Estimates for ideal, clean interfaces

Compound & Method & Remark & Work of separation [J/m²] \\
\hline
Pt₂Si₃(10-10) (P6₃/mmc)/Ca(100) (Fm-3m) junction & ML-predicted r²SCAN+rVV10 & - & 2.57 \\
Cu₃Au(111)–rutile-structured TiO₂(100) interface & ML-predicted r²SCAN+rVV10 & this method failed a lab check: a work of adhesion's change between two substrates & 0.76 \\
Tl₂PtCl₆(100) (Fm-3m)/HgCdO₂(11-1) (C2/m) junction & ML-predicted r²SCAN+rVV10 & - & 0.43 \\
Pd(110) (Fm-3m)/ZnS(10-10) (P6₃mc) junction & ML-predicted r²SCAN+rVV10 & this method failed a lab check: work of separation & 1.75 \\
HfRu(110) (Pm-3m)/Sb(0001) (R-3m) junction & ML-predicted r²SCAN+rVV10 & - & 1.89 \\
ZrNi₃(10-10) (P6₃/mmc)/Gd₂BiO₂(001) (I4/mmm) junction & ML-predicted r²SCAN+rVV10 & - & 2.79 \\
Ti₂O(10-10) (P-3m1)/YPtSb(100) (F-43m) junction & ML-predicted r²SCAN+rVV10 & this method failed a lab check: work of separation & 3.19 \\
I4/mcm Cr5B3(001) on P2/c GdTaO4(001) & ML-predicted r²SCAN+rVV10 & this method failed a lab check: work of separation & 2.89 \\
P63/mmc PtSn(10-10) on I-4 Zr3Te(110) & ML-predicted r²SCAN+rVV10 & - & 3.7 \\
Cmcm BaPd(010) on Fm-3m LaH2(110) & ML-predicted r²SCAN+rVV10 & - & 0.94 \\
MgB₄(100) (Pnma)/TlInTe₂(100) (I4/mcm) junction & ML-predicted r²SCAN+rVV10 & - & 0.49 \\
Al(110) (Fm-3m)/SnS(100) (Pnma) junction & ML-predicted r²SCAN+rVV10 & this method failed a lab check: work of separation & 0.67 \\
Te(10-10) (P3₁21)/CaMg₂Bi₂(10-11) (P-3m1) junction & ML-predicted r²SCAN+rVV10 & - & 0.38 \\
IrO₂(101) (P4₂/mnm)/MnO₂(100) (P4₂/mnm) junction & ML-predicted r²SCAN+rVV10 & this method failed a lab check: work of separation & 3.44 \\
HfMo₂(110) (Fd-3m)/ZrTe(10-10) (P-6m2) junction & ML-predicted r²SCAN+rVV10 & - & 2.1 \\
MgI₂(0001) (P-3m1)/Bi₂Te₂S(0001) (R-3m) junction & ML-predicted r²SCAN+rVV10 & - & 0.23 \\
Mo₂N(100) (I4₁/amd)/W(111) (Im-3m) junction & ML-predicted r²SCAN+rVV10 & - & 4.28 \\
Tl(0001)–TiB(210) interface & ML-predicted r²SCAN+rVV10 & this method has passed no lab check, and failed one on pairs that react & 1.68 \\
Ni(111) on WO2(100) (tugarinovite structure) & ML-predicted r²SCAN+rVV10 & this method has passed no lab check, and failed one on pairs that react & 2.29 \\
LiPd(10-10) (P-6m2)/ZnGa₂O₄(100) (Fd-3m) junction & ML-predicted r²SCAN+rVV10 & this method failed a lab check: work of separation & 2.33 \\
La(001)–CaWO₄(112) interface & ML-predicted r²SCAN+rVV10 & this method failed a lab check: a work of adhesion's change between two substrates & 1.19 \\
Rh(001)–BeAl₂O₄(100) interface & ML-predicted r²SCAN+rVV10 & this method failed a lab check: a work of adhesion's change between two substrates & 1.98 \\
PdSe₂(001) (Pbca)/SrSnO₃(010) (Pnma) junction & ML-predicted r²SCAN+rVV10 & - & 0.64 \\
CoAl(110)–4H-structured SiC(11−20) interface & ML-predicted r²SCAN+rVV10 & this method failed its lab check & 3.06 \\
CuTe(001) (Pmmn)/SrCN₂(01-12) (R-3m) junction & ML-predicted r²SCAN+rVV10 & this method failed a lab check: work of separation & 0.29 \\
P-6m2 MoP(10-10) on F-43m BeS(110) & ML-predicted r²SCAN+rVV10 & this method failed a lab check: work of separation & 0.33 \\
V₂C(110) (Pbcn)/Rb₂PbCl₆(110) (Fm-3m) junction & ML-predicted r²SCAN+rVV10 & this method failed a lab check: work of separation & 2.29 \\
Fm-3m Al(100) on Cmcm CaSO4(010) & ML-predicted r²SCAN+rVV10 & this method failed a lab check: work of separation & 0.25 \\
FeNi₃(100) (Pm-3m)/Bi₂Ir₂O₇(100) (Fd-3m) junction & ML-predicted r²SCAN+rVV10 & - & 2.46 \\
R-3m Sb(0001) on R-3m La2GeI2(0001) & ML-predicted r²SCAN+rVV10 & this method failed a lab check: work of separation & 0.24 \\
NbGa₃(101) (I4/mmm)/CrB(021) (Cmcm) junction & ML-predicted r²SCAN+rVV10 & - & 4.5 \\
NbIr₃(100) (Pm-3m)/CdCl₂(0001) (R-3m) junction & ML-predicted r²SCAN+rVV10 & this method failed a lab check: work of separation & 0.73 \\